Learned estimates of DFT results for known or invented materials (not simulated directly):

With ML-r²SCAN+rVV10 with HSE06 band edges, we obtain for the CaTiO3(100) (orthorhombic perovskite type)–Pd(111) interface an Ec − EF at the interface of 0.63 eV.